ML estimates (not calculations).

When N incorporated on the Se sublattice (N<sub>Se</sub>) in ordered MgTe<sub>0.5</sub>Se<sub>0.5</sub> [P3m1] (at the defect's most favorable μ limit) is calculated with ML-r²SCAN+rVV10 with HSE06 band edges (remark: further charges may be stable), the formation energy ΔE<sub>f</sub> with the Fermi level at the center of the bandgap is 1.32 eV.
When a Fe vacancy (V<sub>Fe</sub>) in CsFeO<sub>2</sub> [P-4] (at the defect's most favorable μ limit) is calculated with ML-r²SCAN with HSE06 band edges (remark: further charges may be stable), the formation energy ΔE<sub>f</sub> with the Fermi level at the center of the bandgap is 2.56 eV.